Surrogate-model predictions for known or invented materials (not first-principles results)

[ML-r2SCAN+U] Sc2CrPO6 (space group R3, No. 146) (remark: without LO-TO splitting): highest zone-center phonon frequency = 788 cm-1
[ML-r2SCAN+rVV10 with HSE06 band edges] rock-salt TbAs(100)/X1-La2SiO5(100) contact (remark: this method failed a lab check; 4f levels left out): electron barrier = 2.40 eV
[ML-r2SCAN+rVV10 with HSE06 band edges] Pd(111)/BAs(110) (zinc blende type) interface: electron barrier = 1.55 eV
[ML-DD-RSH-CAM] orthorhombic Nd2S3, S monovacancy (remark: further charges may be stable; 4f levels left out): transition level above valence band (+1/0) = 1.47 eV